Surrogate-model predictions

surrogate r2SCAN+rVV10 predicts that a P6/mmm AlB2(0001)/Fm-3m Th(111) stack has a work of separation per unit area of 3.82 J/m2.

surrogate r2SCAN+rVV10 predicts that a P63/mmc MoTe2(0001)/P3121 BiPO4(10-10) stack has a work of separation per unit area of 0.13 J/m2.

surrogate r2SCAN+rVV10 gives a C2/m Ga4GeO8(20-1)/Cmcm SnSe(010) stack a work of separation per unit area of 0.41 J/m2.

surrogate r2SCAN+rVV10 predicts that a P63/mmc Ti(10-10)/Pm-3m CsHgF3(100) stack (remark: this method failed a lab check: work of separation) has a work of separation per unit area of 4.82 J/m2.

surrogate r2SCAN+rVV10 gives a Fm-3m TaN(100)/Cmcm TaB(111) stack a work of separation per unit area of 3.59 J/m2.

surrogate r2SCAN+rVV10 gives MoSi-terminated Mo3Si(001) (A15 type) with a Cr(110) overlayer (remark: this method has passed no lab check, and failed one on pairs that react) an interface separation energy of 4.57 J/m2.

surrogate r2SCAN+rVV10 gives a Pm-3m ScAl3(111)/C2/c CaGa4O7(110) stack (remark: this method failed a lab check: work of separation) a work of separation per unit area of 1.99 J/m2.

surrogate r2SCAN+rVV10 gives P-3m1 PtSe2(0001) on P213 CoSi(100) a work of separation per unit area of 1.21 J/m2.